# Surrogate-model predictions for known or invented materials

Cr3 Gd1 S6 [R-3]; ML-r²SCAN and HSE06; εs 14.6
Ag1 O2 Y1 [P63/mmc]; ML-r2SCAN; εs 10.2
K2PdF6 [Fm-3m]; ML-r2SCAN; εs 4.75
Bi4 I1 O12 Sc1 Sm2 [P-1]; ML-r2SCAN; εs 32.9
In2 O12 U3 [Pbcn]; ML-r2SCAN; εs 12.2
Al1 Ga5 O12 Sc2 [P21]; ML-r2SCAN; εs 11.7
LuAl(SbO3)2 [R-3]; ML-HSE06; εs 19.4
Cu3 P1 S1 Se3 [Pmn21]; ML-r²SCANh; εs 11.2
ZnSiN2 [I-42d]; ML-r2SCAN; εs 9.3
Be4 S3 Se1 [I4cm]; ML-r2SCAN; εs 7.3
Ca7 Ga3 Nb3 O24 Pd3 [R3]; ML-PBEsol+U; εs 36.3
Mg4 S5 Zn1 [R3m]; ML-r2SCAN; εs 6.8
Ca1 O4 Zn3 [I-42m]; ML-r²SCANh; εs 8.6
C10H16Br2N2O2S [P-1]; ML-r²SCAN and r²SCAN+rVV10; εs 3.95
Ag2 Ba1 O3 Se1 Sn1 [P1]; ML-r²SCAN and r²SCAN+rVV10; εs 13.1
K2NaScBr6 [Fm-3m]; ML-r2SCAN; εs 9.5
K3 O3 Tc1 [Cmcm]; ML-r2SCAN; εs 8.0
TlBiO2 [P4mm]; ML-r²SCAN and r²SCAN+rVV10; εs 22.8
O6 Ru1 Y2 [P2/c]; ML-PBEsol+U; εs 24.2
F8 K2 Pb3 [C2/m]; ML-r²SCAN and r²SCAN+rVV10; εs 10.7
Ag1 La1 S1 Te1 [P21/c]; ML-r²SCAN and r²SCAN+rVV10; εs 19.5
Ca1 F12 Ta2 [P-3m1]; ML-r²SCAN and r²SCAN+rVV10; εs 5.03
Ag2 Ba1 Se4 Si1 [P2/m]; ML-r²SCAN+rVV10; εs 13.7
Ag1 Li2 O6 Y3 [Pm]; ML-r²SCAN and r²SCAN+rVV10; εs 13.1